Estimates from a network trained on simulations for possibly hypothetical materials:

Q: What does ML-r²SCAN give for ZrRh2Au (I-4m2)?
A: The interband ε2 (5 eV) is 9.3.